I4/mcm Fe2B(101) on C2/c Cu6Sn5(110) / ML-r2SCAN+rVV10 (remark: this method failed a lab check) / work of separation: 2.8 J/m²
ThS$_2$ (100) (Pnma) on top of WS$_2$ (0001) (P6$_3$/mmc) / ML-r2SCAN+rVV10 (remark: this method failed a lab check) / work of separation: 0.2 J/m²
Fm-3m Ar(100) on C2/m Ga2O3(100) / ML-r2SCAN+rVV10 (remark: this method failed a lab check) / work of separation: 0.1 J/m²
Fm-3m TiN(100) on R-3c PrAlO3(10-14) / ML-r2SCAN+rVV10 (remark: this method failed a lab check) / work of separation: 1.3 J/m²
Y$_3$Ge$_5$ (001) (Fdd2) on top of CdCN$_2$ (01-12) (R-3m) / ML-r2SCAN+rVV10 (remark: this method failed a lab check) / work of separation: 0.9 J/m²
SrMg$_2$As$_2$ (10-11) (P-3m1) on top of SiO$_2$ (001) (P4$_1$2$_1$2) / ML-r2SCAN+rVV10 (remark: this method failed a lab check) / work of separation: 1.7 J/m²
LaGaO$_3$ (110) (Pnma) on top of TiO$_2$ (101) (I4$_1$/amd) / ML-r2SCAN+rVV10 (remark: this method failed a lab check) / work of separation: 1.6 J/m²
P6222 NbGe2(0001) on I-42d CuInSe2(101) / ML-r2SCAN+rVV10 (remark: this method failed a lab check) / work of separation: 1.3 J/m²
AgCl (100) (Fm-3m) on top of Al (110) (Fm-3m) / ML-r2SCAN+rVV10 (remark: this method failed a lab check) / work of separation: 1.3 J/m²
Fm-3m Cs2TeCl6(111) on F-43m InAs(110) / ML-r2SCAN+rVV10 (remark: this method failed a lab check) / work of separation: 0.2 J/m²
P4/nmm LaOBr(001) on Fm-3m NiO(100) / ML-r2SCAN+rVV10 (remark: this method failed a lab check) / work of separation: 0.4 J/m²
MgF$_2$ (110) (P4$_2$/mnm) on top of Sr$_3$Sn$_2$O$_7$ (100) (Cmcm) / ML-r2SCAN+rVV10 (remark: this method failed a lab check) / work of separation: 0.8 J/m²
PrMg (100) (Pm-3m) on top of NbP (001) (I4$_1$md) / ML-r2SCAN+rVV10 (remark: this method failed a lab check) / work of separation: 3.0 J/m²
GaAs (110) (F-43m) on top of Ba$_3$P$_4$ (010) (Fdd2) / ML-r2SCAN+rVV10 (remark: this method failed a lab check) / work of separation: 0.7 J/m²
Fd-3m LaRh2(110) on Pnma YScO3(100), fit 2 / ML-r2SCAN+rVV10 (remark: this method failed a lab check) / work of separation: 1.9 J/m²
P-3m1 PtSe2(0001) on Im-3 CoSb3(110) / ML-r2SCAN+rVV10 (remark: this method failed a lab check) / work of separation: 0.7 J/m²
F-43m CuBr(110) on Ia-3 La2O3(110) / ML-r2SCAN+rVV10 (remark: this method failed a lab check) / work of separation: 1.0 J/m²
Li$_3$Sb (110) (Fm-3m) on top of GaP (110) (F-43m) / ML-r2SCAN+rVV10 (remark: this method failed a lab check) / work of separation: 0.9 J/m²
SnSe (010) (Cmcm) on top of Cu$_3$PSe$_4$ (110) (Pmn2$_1$) / ML-r2SCAN+rVV10 (remark: this method failed a lab check) / work of separation: 0.4 J/m²
ThNi$_2$ (0001) (P6/mmm) on top of Ti$_2$Se (100) (Pnnm) / ML-r2SCAN+rVV10 (remark: this method failed a lab check) / work of separation: 3.7 J/m²
Ba$_3$SnO (100) (Pm-3m) on top of CaO (100) (Fm-3m) / ML-r2SCAN+rVV10 (remark: this method failed a lab check) / work of separation: 0.6 J/m²
P63/mmc Nd(0001) on Fm-3m SrSe(100) / ML-r2SCAN+rVV10 (remark: this method failed a lab check) / work of separation: 0.8 J/m²
SrF$_2$ (111) (Fm-3m) on top of Si (110) (Fd-3m) / ML-r2SCAN+rVV10 (remark: this method failed a lab check) / work of separation: 0.7 J/m²
InTe (100) (Fm-3m) on top of Co$_2$MnSn (100) (Fm-3m) / ML-r2SCAN+rVV10 (remark: this method failed a lab check) / work of separation: 2.4 J/m²
CaWO$_4$ (001) (I4$_1$/a) on top of CaMnO$_3$ (010) (Pnma) / ML-r2SCAN+rVV10 (remark: this method failed a lab check) / work of separation: 1.8 J/m²
Pt$_2$B (0001) (P6$_3$/mmc) on top of CuSbS$_2$ (001) (Pnma) / ML-r2SCAN+rVV10 (remark: this method failed a lab check) / work of separation: 1.6 J/m²
I4/mmm Dy2O2Te(101) on P63/mmc CaIn2P2(10-10) / ML-r2SCAN+rVV10 (remark: this method failed a lab check) / work of separation: 0.8 J/m²
BaAg$_5$ (0001) (P6/mmm) on top of Zr$_3$GeO$_8$ (103) (I-42m) / ML-r2SCAN+rVV10 (remark: this method failed a lab check) / work of separation: 1.5 J/m²
R-3m BaSiF6(10-10) on Pnma GeSe(100) / ML-r2SCAN+rVV10 (remark: this method failed a lab check) / work of separation: 0.3 J/m²
Ni$_3$Se$_2$ (01-12) (R32) on top of Ge (110) (Fd-3m) / ML-r2SCAN+rVV10 (remark: this method failed a lab check) / work of separation: 1.5 J/m²
P42/mnm RuO2(101) on P63mc CdS(0001)A / ML-r2SCAN+rVV10 (remark: this method failed a lab check) / work of separation: 0.9 J/m²
CdTe (110) (F-43m) on top of SrSi$_6$N$_8$ (010) (Imm2) / ML-r2SCAN+rVV10 (remark: this method failed a lab check) / work of separation: 0.8 J/m²